Estimated by a model fitted to DFT

With ML-estimated r2SCAN+rVV10, we obtain for the CaWO4(112) (scheelite type)/Ir(001) interface (remark: this method failed a lab check: a work of adhesion's change between two substrates) a reversible work per unit area to separate the interface into two free surfaces of 0.99 J m-2.
Calculations on cubic RhSi(111) deposited on hexagonal MoP(10-11) with ML-estimated r2SCAN+rVV10 yield a work per unit area to separate the interface into two free surfaces of 3.5 J m-2.